ML estimates for real and hypothetical materials (not calculations).

| compound | symmetry | theory | result |
|---|---|---|---|
| KInCaF$_6$ | P4$_2$nm | ML-r2SCAN | estimated band gap including spin-orbit coupling 6.30 eV |
| Mg$_2$Cu$_2$AgAsO$_6$ | P1 | ML-r2SCAN | DOS-weighted average phonon frequency ω$_{av}$ 344 cm^-1 |